Estimated by a model fitted to DFT

Crystal	Functional	Remark	Work of separation [J/m²]
K(110) bonded to zircon-structured ZrSiO4(101)	ML-estimated r2SCAN+rVV10	this method failed a lab check: a work of adhesion's change between two substrates	0.89